Approximate values from a learned model for materials that may not exist (not calculations).

Task: estimate the ML-r²SCAN+rVV10 result for a-Si29.3Mg6O64.7 (remark: a learned potential made the glass).
Answer: formation energy -2.96 eV/atom

Task: estimate the ML-r²SCAN+rVV10 result for a-Al32.1Hf6.6O61.3 (remark: a learned potential made the glass).
Answer: formation energy -3.32 eV/atom